Formula  Space group  Method  Highest polar LO phonon frequency [1/cm]
ZnSiAsP  Cc  ML-r2SCAN meta-GGA  484